Calculated results with some random noise added

Calculations on the O<sub>N</sub>–Ge<sub>Ga</sub> complex in wurtzite gallium(III) nitride with approximate HSE06 hybrid DFT yield a binding energy (positive if they attract) (between neutral defects) of 0.31 eV. Calculations on the Vac<sub>O</sub>–N<sub>O</sub> complex in monoclinic HZO (HfZrO<sub>4</sub>) (No. 7) (an ordered alloy) with approximate HSE06 hybrid DFT (remark: a level of N_O–v_O may be missing) yield a binding energy (positive if they attract) (Fermi level at the conduction band's bottom) of -0.06 eV. With approximate HSE06 hybrid DFT, we obtain for the F<sub>i</sub>–Mg<sub>In</sub> complex in bixbyite indium sesquioxide (No. 206) (remark: Mg_In–F_i(0) can rearrange into a lower defect; Mg_In–F_i can rearrange into a lower defect; F_i can rearrange into a lower defect) a binding energy (positive if they attract) (Mg_In(0) + F_i(0) → Mg_In–F_i(0)) of 0.23 eV. With approximate r2SCAN meta-GGA, we obtain for vacancy-assisted diffusion of substitutional N on As sites in zinc-blende gallium(III) arsenide (No. 216) (-1 charge state) (remark: The lowest form's or the saddle's largest moves, in the smaller cell and then in HSE06, add up to over 0.8 Å, so HSE06's value is less sure) a migration barrier (in all three dimensions) of 2.37 eV. Calculations on Sc on Hf's site next to interstitial Li in monoclinic HfO2 (P21/c) with approximate HSE06 hybrid DFT (remark: some electrons of Sc_Hf–Li_i(-1) may be the host's own) yield a binding energy (positive if they attract) (Sc_Hf(-1) + Li_i(0) → Sc_Hf–Li_i(-1)) of 0.13 eV. With approximate HSE06 hybrid DFT, we obtain for the H<sub>i</sub>–As<sub>Te</sub> complex in zinc-blende cadmium telluride (No. 216) a binding energy (positive if they attract) (between neutral defects) of 2.11 eV. With approximate HSE06 hybrid DFT, we obtain for C interstitial migration in zinc-blende indium(III) phosphide (No. 216) (neutral, unpaired electrons: 2) (remark: If the spin changes on the way, to 0 unpaired electrons, the barrier in r2SCAN could be as low as 1.05 eV; If the spin changes on the way, to 0 unpaired electrons, the barrier in HSE06 could be as low as 1.12 eV) a migration barrier (in all three dimensions) of 0.89 eV. With approximate HSE06 hybrid DFT, we obtain for the Ge<sub>Zr</sub>–Ca<sub>Zr</sub> complex in monoclinic zirconium oxide a binding energy (positive if they attract) (Fermi level at mid-gap) of 0.44 eV. With approximate r2SCAN meta-GGA, we obtain for Ca interstitial migration in α-quartz germanium oxide (No. 152) (+2 charge state) a migration barrier (along [0 0 1]) of 0.51 eV. With approximate HSE06 hybrid DFT, we obtain for Ag migration by the interstitial mechanism in Y2O3 (Ia-3) (bixbyite, charge +1) a migration barrier (in all three dimensions) of 0.55 eV. With approximate HSE06 hybrid DFT, we obtain for the Ti<sub>Ga</sub>–Si<sub>Ga</sub> complex in monoclinic gallia a binding energy (positive if they attract) (Si_Ga(+1) + Ti_Ga(0) → Si_Ga–Ti_Ga(+1)) of -0.08 eV. With approximate HSE06 hybrid DFT, we obtain for the Si<sub>Al</sub>–B<sub>Al</sub> complex in 2H-aluminum nitride a binding energy (positive if they attract) (Fermi level at the conduction band's bottom) of 0.93 eV. With approximate HSE06 hybrid DFT, we obtain for F on O's site next to a vacancy of Sn in rutile SnO2 (P42/mnm) (remark: the host may rearrange around F_O–v_Sn(0); F_O–v_Sn can rearrange into a lower defect) a transition level above valence band (0/-2) of 2.4 eV. With approximate HSE06 hybrid DFT, we obtain for the Vac<sub>O</sub>–N<sub>O</sub> complex in zircon-type ZrSiO<sub>4</sub> (remark: N_O–v_O(+4) may not be converged) a binding energy (positive if they attract) (N_O(+2) + v_O(+2) → N_O–v_O(+4)) of -0.42 eV. With approximate HSE06 hybrid DFT, we obtain for N on P's site next to interstitial H in zinc-blende GaP (F-43m) a binding energy (positive if they attract) (N_P(0) + H_i(0) → N_P–H_i(0)) of 1.55 eV. With approximate HSE06 hybrid DFT, we obtain for the Vac<sub>Si</sub>–F<sub>O</sub> complex in tetragonal hafnium orthosilicate (HfSiO<sub>4</sub>) (No. 141) (remark: the host may rearrange around F_O–v_Si(+2); a lower state of F_O–v_Si(+2) may be missing; F_O–v_Si(+1) can rearrange into a lower defect; the host may rearrange around F_O–v_Si(+1); F_O–v_Si can rearrange into a lower defect) a transition level above valence band (+2/+1) of 1.28 eV. With approximate HSE06 hybrid DFT, we obtain for the Zn<sub>Al</sub>–Ca<sub>Al</sub> complex in sapphire (aluminium oxide) a binding energy (positive if they attract) (Fermi level at the conduction band's bottom) of 0.16 eV. Calculations on the Sn<sub>Ga</sub>–Ga<sub>Zn</sub> complex in monoclinic IGZO (InGaZnO<sub>4</sub>) (No. 10) (an ordered alloy) with approximate HSE06 hybrid DFT yield a binding energy (positive if they attract) (Ga_Zn(+1) + Sn_Ga(+1) → Ga_Zn–Sn_Ga(+2)) of -0.45 eV. With approximate HSE06 hybrid DFT, we obtain for N migration by the interstitial mechanism in ZnO (P63mc) (wurtzite, charge +1, unpaired electrons: 2) a migration barrier (in all three dimensions) of 3.56 eV. With approximate r2SCAN meta-GGA, we obtain for vacancy-assisted diffusion of substitutional Mg on Ti sites in anatase titania (No. 141) (-6 charge state) (remark: The guest and the vacancy have formal charges of one sign, so they may repel, and be kept together only by the definition) a migration barrier (along [0 1 0]) of 1.82 eV. Calculations on vacancy-assisted diffusion of substitutional Ge on Pt sites in fcc platinum (No. 225) with approximate r2SCAN meta-GGA yield a migration barrier (in all three dimensions) of 0.88 eV. With approximate HSE06 hybrid DFT, we obtain for the Li<sub>i</sub>–C<sub>O</sub> complex in low quartz (silicon dioxide) a transition level above valence band (0/-1) of 4.57 eV. With approximate HSE06 hybrid DFT, we obtain for the Vac<sub>Si</sub>–Al<sub>Si</sub> complex in diamond cubic silicon a binding energy (positive if they attract) (Fermi level at mid-gap) of 1.28 eV. Calculations on the Vac<sub>W</sub>–Mo<sub>W</sub> complex in 2H-tungsten diselenide with approximate HSE06 hybrid DFT yield a transition level above valence band (-2/-3) of 0.97 eV. Calculations on Hf on La's site next to Si on La's site in hexagonal La2O3 (P-3m1) with approximate HSE06 hybrid DFT (remark: the host may rearrange around Hf_La–Si_La(0)) yield a transition level above valence band (+2/0) of 4.06 eV. Calculations on the Vac<sub>N</sub>–C<sub>N</sub> complex in beta-silicon nitride (No. 176) with approximate HSE06 hybrid DFT (remark: C_N–v_N(-4) may not be converged; at or just beyond a band edge in HSE06) yield a transition level above valence band (-3/-4) of 6.06 eV. With approximate HSE06 hybrid DFT, we obtain for the N<sub>O</sub>–N<sub>O</sub> complex in cuprite (dicopper oxide) a transition level above valence band (-1/-2) of 0.99 eV. With approximate HSE06 hybrid DFT, we obtain for the Sn<sub>C</sub>–Ge<sub>C</sub> complex in cubic carbon (C) (No. 227) (remark: Ge_C–Sn_C(0) may not be converged) a binding energy (positive if they attract) (Fermi level at mid-gap) of -3.27 eV. With approximate HSE06 hybrid DFT, we obtain for the F<sub>C</sub>–As<sub>Si</sub> complex in 4H-silicon carbide a binding energy (positive if they attract) (As_Si(+1) + F_C(0) → As_Si–F_C(+1)) of 1.81 eV. Calculations on Ta on Mo's site next to a vacancy of S in 2H-MoS2 (P63/mmc) with approximate HSE06 hybrid DFT yield a transition level above valence band (-1/-2) of 1.6 eV. With approximate HSE06 hybrid DFT, we obtain for W interstitial migration in bixbyite scandium(III) oxide (No. 206) (+2 charge state, unpaired electrons: 2) a migration barrier (in all three dimensions) of 2.8 eV. With approximate HSE06 hybrid DFT, we obtain for the H<sub>i</sub>–K<sub>Sn</sub> complex in romarchite (stannous oxide) a binding energy (positive if they attract) (Fermi level at mid-gap) of 0.15 eV.